ML-r2SCAN+rVV10 with HSE06 band edges gives the trigonal Si3N4(10-10)/LaCuOSe(100) interface, fit 2 a valence offset (film less substrate) of -1.5 eV.
ML-HSE06 + SOC predicts that In0.75Al0.25As/In0.125Al0.875As0.25Sb0.75 on InAs(001) (remark: this method failed a lab check) has an electron barrier from the first layer into the second of 1.0 eV.
ML-r2SCAN with HSE06 band edges gives the Si_V defect in Au7 O18 V3 (No. 1) (remark: further charges may be stable) a transition level above valence band (0/-1) of 1.1 eV.
ML-r2SCAN gives a pair of Al_Y and Y_Al antisite defects in Al1 N4 Y3 (No. 215) (charge: 0) an energy to exchange two nearby atoms of 0.8 eV.